Machine-learning estimates, not calculations

rutile SnO2 (P42/mnm), Nb on Sn's site next to Nb on Sn's site | estimated HSE | complex binding energy (neutral pair from neutral constituents, isolated defects minus complex): -0.18 eV